Machine-learning estimates, not calculations

Q: What does surrogate r2SCAN+rVV10 give for Al3Sc(111)/PbF2(110) (remark: this method failed a lab check: a work of adhesion's change between two substrates)?
A: The separation work is 0.92 J/m^2.

Q: What does surrogate r2SCAN+rVV10 give for F-43m CdSe(110)/P6_3mc GaN(10-10)?
A: The ideal work of separation (W_sep) is 0.73 J/m^2.

Task: estimate the surrogate r2SCAN+rVV10 result for P4_2/mnm MoO2(001)/P4/mbm YB4(001).
Answer: ideal work of separation (W_sep) 3.55 J/m^2

Task: estimate the surrogate r2SCAN+rVV10 result for P2_1/m Ta2Se3(10-1)/Fm-3m Rb2Se(110) (remark: this method failed a lab check: work of separation).
Answer: ideal work of separation (W_sep) 0.41 J/m^2

Q: What does surrogate r2SCAN+rVV10 give for Pm-3m ScRh3(111) on Fm-3m AgBr(100) (remark: this method failed a lab check: work of separation)?
A: The ideal work of separation (W_sep) is 1.6 J/m^2.

Q: What does surrogate r2SCAN+rVV10 give for Im-3m Cs(110)/Fm-3m TbTe(100)?
A: The ideal work of separation (W_sep) is 0.48 J/m^2.

Q: What does surrogate r2SCAN+rVV10 give for Fd-3m Ti2C(111)/R-3m Bi(0001)?
A: The ideal work of separation (W_sep) is 1.85 J/m^2.

Task: estimate the surrogate r2SCAN+rVV10 result for I4/mmm Pt2Si(100)/I-42m Cu2CdGeSe4(001) (remark: this method failed a lab check: work of separation).
Answer: ideal work of separation (W_sep) 1.05 J/m^2

Task: estimate the surrogate r2SCAN+rVV10 result for Cmcm ScSi(001)/I4_1/a SrZnF4(001) (remark: this method failed a lab check: work of separation).
Answer: ideal work of separation (W_sep) 1.42 J/m^2

Q: What does surrogate r2SCAN+rVV10 give for P6_3/mmc Zr2InN(0001)/I-42m Cu2CdSnS4(001) (remark: this method failed a lab check: work of separation)?
A: The ideal work of separation (W_sep) is 3.37 J/m^2.

Task: estimate the surrogate r2SCAN+rVV10 result for I-42m Zr3GeO8(101) on P63mc GaN(11-20).
Answer: ideal work of separation (W_sep) 1.62 J/m^2

Task: estimate the surrogate r2SCAN+rVV10 result for Fe(110)/Mo-terminated Mo3Si(110) (remark: this method has passed no lab check, and failed one on pairs that react).
Answer: separation work 5.32 J/m^2

Q: What does surrogate r2SCAN+rVV10 give for Cmcm SnSe(111)/Fm-3m NaBr(100)?
A: The ideal work of separation (W_sep) is 0.25 J/m^2.

Q: What does surrogate r2SCAN+rVV10 give for Pm-3m TiRe(111)/Pm-3m Pd3Sn(111)?
A: The ideal work of separation (W_sep) is 3.74 J/m^2.

Task: estimate the surrogate r2SCAN+rVV10 result for Fm-3m Ni(100)/C2/c CaAl4O7(100) (remark: this method failed a lab check: work of separation).
Answer: ideal work of separation (W_sep) 1.09 J/m^2

Q: What does surrogate r2SCAN+rVV10 give for P6_3mc BeO(0001)B/R-3c GaF3(01-12)?
A: The ideal work of separation (W_sep) is 0.69 J/m^2.